Task: estimate the ML-r2SCAN+rVV10 with HSE06 band edges result for the cubic Cs2TeCl6(111)/tetragonal CuAlS2(110) interface.
Answer: VBM of Cs2TeCl6 relative to CuAlS2 -1.67 eV

Q: What does ML-r2SCAN+rVV10 with HSE06 band edges give for the δ-ZnCl2(100)/orthorhombic AlGaN2(010) [wurtzite (10-10)] interface?
A: The VBM of ZnCl2 relative to AlGaN2 is -1.28 eV.